A fitted model's guesses for real and hypothetical materials:

According to ML-r2SCAN meta-GGA, CaBiAlTiO6 (No. 99) has a cohesive energy of 5.79 eV/atom.
According to ML-r2SCAN+rVV10, BaSr4Sb5 (Immm) has a cohesive energy of 3.53 eV/atom.
According to ML-r2SCAN meta-GGA, Ba2PrPuO6 (No. 14) has a cohesive energy of 6.16 eV/atom.
According to ML-r2SCAN meta-GGA, Hf2Ru9In (No. 114) has a cohesive energy of 6.09 eV/atom.
At the ML-r2SCAN meta-GGA level, AlSc15N8 (Imm2) shows a cohesive energy of 5.74 eV/atom.
According to ML-r2SCAN meta-GGA, Sr2MgZn3Sb2Pt2 (No. 47) has a cohesive energy of 3.30 eV/atom.
According to ML-r2SCAN meta-GGA, trizinc tellurate (No. 5) has a cohesive energy of 3.79 eV/atom.
At the ML-r2SCAN meta-GGA level, Mg5Sc12Cd5Sn2 (No. 139) shows a cohesive energy of 3.17 eV/atom.
According to ML-r2SCAN meta-GGA, ZrPd2In (No. 123) has a cohesive energy of 4.75 eV/atom.
According to ML-r2SCAN meta-GGA, Ba6TaGe4B7 (R32) has a cohesive energy of 4.86 eV/atom.
At the ML-r2SCAN meta-GGA level, NbMnB4 (P6/mmm) shows a cohesive energy of 6.24 eV/atom.
According to ML-r2SCAN+rVV10, Ca4YON4 (No. 87) has a cohesive energy of 5.05 eV/atom.